Neural-network predictions for known or invented materials (not simulated directly):

- single-layer Bi2Se3 contacted by WSi2 (110): ML-r²SCAN+rVV10 rigid work of separation 1.5 J/m2
- CsNiInCl6 (#149): ML-HSE06 predicted energy band gap 4.6 eV